Machine-learning estimates, not calculations

wurtzite ZnO, Sn on the Zn sublattice in the first coordination shell of a single Sc atom replacing Zn by ML-HSE06 => pair binding energy at total charge +1 0.06 eV
4H-SiC, As on Si's site next to Cl on Si's site by ML-predicted HSE06 => pair binding energy at total charge +1 0.38 eV
zinc-blende GaAs, first-neighbour pair formed by one C atom in place of a host Ga atom and the H interstitial by estimated HSE06 => binding energy (Fermi level at mid-gap) 1.59 eV
β-Ga2O3, 1NN complex of Ta on the Ga sublattice with the Cl-on-O substitution by ML-estimated HSE06 => energy lowering upon pairing, Cl_O(+1) + Ta_Ga(0) → Cl_O–Ta_Ga(+1) -0.04 eV
tetragonal SrTiO3 (I4/mcm), nearest-neighbor pair of Sb in place of one Ti atom and Ge substituting for Sr by ML-predicted HSE06 => binding energy when E_F lies at the host's own trapped hole's level 0.04 eV
cubic diamond (carbon), substitutional vanadium adjacent to interstitial C by ML-estimated HSE06 => binding energy (isolated defects minus complex) for vanadium(C)[−] + Cᵢ[−] ⇌ (vanadium(C)-Cᵢ)[2−] 3.35 eV
cubic Sc2O3 (Ia-3), Ta_Sc-Ni_i complex by ML-estimated HSE06 => binding energy (positive if they attract) (Fermi level at mid-gap) -0.31 eV
monoclinic HfO2, Mo replacing a Hf atom beside a Lu_Hf substitution by estimated HSE06 => energy released by the reaction Lu_Hf(-1) + Mo_Hf(+1) → Lu_Hf–Mo_Hf(0) 0.3 eV
bixbyite In2O3 (Ia-3), substitutional scandium on the indium sublattice paired with silicon in place of one indium atom by ML-HSE06 => energy gain upon Sc_In(0) + Si_In(+1) → Sc_In–Si_In(+1) 0.16 eV
α-GaN, F on N's site next to Lu on Ga's site by ML-HSE06 => binding energy when E_F lies at mid-gap 0.43 eV
Hf0.5Zr0.5O2 in hafnia's polar orthorhombic form, with Hf and Zr in alternate (001) planes, complex of aluminum in place of one hafnium atom and an oxygen vacancy by ML-HSE06 => binding energy at E_F = mid-gap 1.21 eV
β-Si3N4, Al_Si-Sc_Si complex by ML-predicted HSE06 => binding energy (positive if they attract) (Al_Si(0) + Sc_Si(+1) → Al_Si–Sc_Si(+1)) 0.4 eV
rutile SnO2, I_O-C_i pair by ML-estimated HSE06 => binding energy with pair and constituents neutral 0.28 eV
hafnon, HfSiO4, rhenium on the hafnium site beside carbon on the oxygen site by ML-HSE06 => energy released by the reaction C_O(-2) + Re_Hf(-2) → C_O–Re_Hf(-4) -0.48 eV
h-BN (P63/mmc), P_B-Si_B pair by ML-HSE06 => binding energy with pair and constituents neutral 0.68 eV
rhombohedral LaAlO3, complex of a substitutional antimony impurity at the lanthanum site and a vanadium interstitial defect by estimated hybrid DFT (HSE06) => binding energy (positive if they attract) (Sb_La(0) + vanadium_i(+2) → Sb_La–vanadium_i(+2)) 1.14 eV
crystalline InGaZnO4, with Ga and Zn ordered in rows, Li on Ga's site next to Si on Ga's site by surrogate HSE06 => pair binding energy (Li_Ga(0) + Si_Ga(+1) → Li_Ga–Si_Ga(+1)) 0.46 eV
α-Al2O3 (R-3c), complex of F substituting for O and P substituting for O by ML-predicted HSE06 => pair binding energy (F_O(+1) + P_O(+4) → F_O–P_O(+5)) -0.97 eV
rock-salt MgO, nearest-neighbor pair of a Mn interstitial and Li on the Mg site by ML-predicted HSE06 => binding energy (positive if they attract) (Li_Mg(-1) + Mn_i(+4) → Li_Mg–Mn_i(+3)) 2.45 eV
quartz-type GeO2, Be on Ge's site next to In on Ge's site by ML-HSE06 => binding energy with the Fermi level at mid-gap 0.46 eV
alpha-quartz SiO2, Ag_Si-Mg_Si complex by ML-estimated HSE06 => binding energy (positive if they attract) (Ag_Si(-1) + Mg_Si(-2) → Ag_Si–Mg_Si(-3)) -0.01 eV
ZrSiO4 (I41/amd), K_Si-V_Si complex by ML-predicted HSE06 => binding energy for K_Si(-1) + v_Si(0) → K_Si–v_Si(-1) 2.9 eV
diamond cubic Si (Fd-3m), Au on the Si site paired with Sn substituting for Si by estimated HSE06 => binding energy at E_F = the valence band's top 0.29 eV
monoclinic ZrO2 (P21/c), Ga on the O sublattice adjacent to a single C atom replacing Zr by ML-estimated HSE06 => binding energy with pair and constituents neutral 3.14 eV
bromellite (BeO), Hf on Be's site next to interstitial Co by ML-HSE06 => binding energy of the complex formed via Hf_Be(-2) + Co_i(-1) → Hf_Be–Co_i(-3) 1.97 eV
zinc-blende InP (F-43m), nearest-neighbour configuration of Se occupying one P site and Mn occupying one In site by ML-HSE06 => binding energy in the neutral charge state 1.46 eV
zinc-blende ZnTe, substitutional F on the Te site next to As on the Te sublattice by ML-estimated HSE06 => binding energy (positive if they attract) (Fermi level at the valence band's top) 0.36 eV
cubic Y2O3 (Ia-3), Mn on the Y sublattice as a nearest neighbour of a single Ga atom replacing O by estimated HSE06 => binding energy (positive if they attract) (Ga_O(+3) + Mn_Y(0) → Ga_O–Mn_Y(+3)) 2.15 eV
zinc-blende SiGe, S atom occupying a Si site paired with a H_i interstitial, an ordered alloy by ML-predicted HSE06 => fixed-charge binding energy (q = +1) 1.22 eV
bulk 2H-WS2, In on W's site next to Ta on W's site by surrogate HSE06 => neutral binding energy -0.2 eV
diamond-cubic Ge, interstitial fluorine beside tellurium at a germanium site by ML-HSE06 => energy released by the reaction Te_Ge(+2) + F_i(-1) → Te_Ge–F_i(+1) 0.79 eV